Estimates from a network trained on simulations (not first-principles results)

TaS2(0001) on TaTe2(20-1) | ML-r2SCAN+rVV10 (remark: this method failed a lab check) | ideal work of separation (W_sep): 0.35 J m-2
Hf3Te2(001) on HfSiO4(100) | ML-r2SCAN+rVV10 (remark: this method failed a lab check) | ideal work of separation (W_sep): 0.37 J m-2
WN(10-10) on BP(100) | ML-r2SCAN+rVV10 (remark: this method failed a lab check) | ideal work of separation (W_sep): 1.94 J m-2
RbAlF4(001) on SnO2(110), lattice match 3 | ML-r2SCAN+rVV10 (remark: this method failed a lab check) | ideal work of separation (W_sep): 0.23 J m-2